Machine-learning estimates for real and hypothetical materials (not simulated directly).

ML-r²SCAN run on La2 O6 Pb1 Sn1 (R3) finished: static dielectric constant ε0 = 25.1
ML-r²SCAN run on SiO₂/HfO₂ (amorphous, dipole layer: Ra oxide, cation dose: 3.6×10¹⁴/cm²) (remark: a learned potential made the glass; this method failed a lab check; the HfO2 is largely crystalline) finished: threshold voltage shift ΔVth = -1.120 V
ML-r²SCAN run on Al1 F1 O3 Ti1 (10-10) surface (P6₃mc) finished: ionization potential (IP) = 7.69 eV
ML-r²SCAN run on Cu1 Si4 Zr4 (40-1) surface (C2/m) finished: E_vac − EF = 3.99 eV
ML-r2SCAN+rVV10 run on ZrTe₂/single-layer MoTe₂ finished: unrelaxed interfacial cleavage energy = 0.27 J m-2
ML-r²SCAN run on Yb3InO6 (I-42m), at 300 K finished: lattice thermal conductivity without isotope scattering = 7.1 W/m-K
ML-r²SCAN run on K2 Lu1 O8 Rb1 V2 (0001) surface (P-3m1) finished: surface energy σ = 0.41 J m-2
ML-HSE06 run on Nb2 O7 Th1 (C2/m) finished: ε∞ = 4.73